Estimates from a network trained on simulations for materials that may not exist.

Task: estimate the ML-r2SCAN result for cubic Re3 Zn1 Zr2 in P4332, No. 212.
Answer: bulk modulus 223 GPa